Estimates only: a machine-learned model predicted what each named method would give, and no value below is a calculation or measurement. Some random noise has been added.

Estimated r²SCAN predicts the bulk-to-interface transfer energy (dopant energy at the best interface site minus that in the semiconductor) for an interstitial Li atom at the interface of Ge(111) with an overlayer of LaPt₂ (remark: an idealized interface) to be -0.55 eV.
Evaluating the best-site segregation energy (interface minus semiconductor interior) for substitutional Bi at the interface between TiGa₃ and Si(001) (remark: an idealized interface) with estimated r²SCAN gives -0.67 eV.
The predicted interfacial segregation energy (energy at the preferred interface site, taking the semiconductor interior as zero) for the C_i defect at the buried interface of a-Al₂O₃-covered Si₃Ge(001) (remark: an idealized interface; a learned potential made the glass), using estimated r²SCAN, is -3.8 eV.
For one Te atom in place of a host Ge atom where a-Lu₂O₃ meets Ge(001) (remark: an idealized interface; a learned potential made the glass), the estimated r²SCAN segregation energy (energy change on moving the dopant from inside the semiconductor to its most stable interface site) is -0.5 eV.
System: substitutional Be at the interface that Si₃Ge(001) forms with a-HfO₂ (remark: an idealized interface; a learned potential made the glass); functional: estimated r²SCAN; bulk-to-interface transfer energy (dopant energy at the best interface site minus that in the semiconductor): about -1.1 eV.
The estimated r²SCAN functional places the dopant segregation energy for Mg substituting for Ge at the Bi/Ge(001) interface (remark: an idealized interface) at about -1.3 eV.
Here the minimum segregation energy (interface minus semiconductor interior, at the most favourable site) for S occupying one Si site at the interface of GdSi on SiGe(110) (remark: an idealized interface) is given by estimated r²SCAN as about -4.15 eV.
The predicted energy of segregation (dopant at the optimal interface site minus dopant in the semiconductor) for the S interstitial at the interface between MoSi₂ and Ge(001) (remark: an idealized interface), using estimated r²SCAN, is about -2.25 eV.
Property: best-site segregation energy (interface minus semiconductor interior); system: an extra O atom between lattice sites sitting between the a-Ta₀.₈B₀.₂O₂.₃ film and the Si₃Ge(001) surface (remark: an idealized interface; a learned potential made the glass); estimated r²SCAN value: -1.28 eV.
Evaluating the dopant segregation energy (best interface site relative to the semiconductor interior, negative if the interface is preferred) for the TaB₂ (AlB2 type)/Si(111) interface with an interstitial Li atom (remark: an idealized interface) with estimated r²SCAN gives -0.49 eV.
For a substitutional Ga atom where V₃Ge (relaxed from COD 1538974) meets SiGe(110) (remark: an idealized interface), we find the estimated r²SCAN best-site segregation energy to be -0.50 eV.
